Learned estimates of DFT results for known or invented materials:

Crystal & Space group & Theory & Static dielectric constant ε_0 \\
\hline
Re₃MoSe₆S₂ & P3m1 & ML-r2SCAN and r2SCAN+rVV10 & 12.2 \\
Cs₆NaLuS₈ & P-42₁m & ML-r2SCAN & 7.3 \\
La₂MgTeO₆ & R3 & ML-HSE06 & 28.2 \\
CuAlSi₂As₄ & Pmn2₁ & ML-r2SCAN & 13.0 \\
BaLa₂PdO₅ & Cc & ML-r2SCAN and HSE06 & 26.4 \\
SrHCl & Pm & ML-r2SCAN & 8.1 \\
Sc₂GaN₃ & P2/m & ML-r2SCAN & 39.4 \\
LaCuO₂ & P6₃/mmc & ML-r2SCAN & 12.2 \\
Rb₃MgNi₂F₉ & P-3m1 & ML-r2SCAN+U and HSE06 & 5.77 \\
Ga(NH₃)F₃ & Aem2 & ML-r2SCAN and r2SCAN+rVV10 & 5.43 \\
Hf₂TiS₆ & C2/m & ML-r2SCAN and r2SCAN+rVV10 & 74 \\
Ag2HfTe3 & C2/m & ML-r2SCAN & 19.0 \\
Ba₃Al₃SbSi₂O₁₄ & P321 & ML-r2SCAN & 9.3 \\
Ni₃S₄O₁₀Cl₂ & C2/m & ML-r2SCAN+U and HSE06 & 6.43 \\
BaSrMgSb₂ & Cmc2₁ & ML-r2SCAN and r2SCAN+rVV10 & 15.4 \\
Y₂Cu₂O₅ & Pbam & ML-r2SCAN+U and PBEsol+U & 18.7 \\
LaNbO₄ & Cmc2₁ & ML-r2SCAN & 59.0 \\
CaNi₉O₁₀ & P4/mmm & ML-r2SCAN+U and HSE06 & 12.4 \\
Ra₄Bi₂Sb₂PtO₁₄ & P-1 & ML-r2SCAN & 28.9 \\
BaHfWO₆ & Pnnm & ML-r2SCAN & 22.3 \\
Zn₃Ga₂S₆ & R3 & ML-r2SCAN & 8.7 \\
SrNi₂(VO₄)₂ & R-3 & ML-r2SCAN+U and HSE06 & 13.9 \\
CNP & P2₁ & ML-r2SCAN and r2SCAN+rVV10 & 5.31 \\
ZrP₂O₆ & P2₁ & ML-r2SCAN & 7.7 \\
Sr₃PN & I-4m2 & ML-r2SCAN & 32.9 \\
Sr₃Mn₂Fe₂O₅S₂ & I4/mmm & ML-r2SCAN and PBEsol+U & 22.8 \\
BiCr3(ScO3)4 & R32 & ML-r2SCAN+U and HSE06 & 23.5 \\
Mg3Zn2Si2AsP5 & Cc & ML-r2SCAN & 11.0 \\
MgSiTeO₆ & P312 & ML-HSE06 & 9.4 \\
Cr₅Te₂Se₃O₂₅ & Cm & ML-r2SCAN+U and HSE06 & 9.8 \\
HoSbTe₃ & R-3m & ML-r2SCAN & 40.9 \\
Rb₂Ba₄Ti₂O₉ & I4/m & ML-HSEsol & 15.1 \\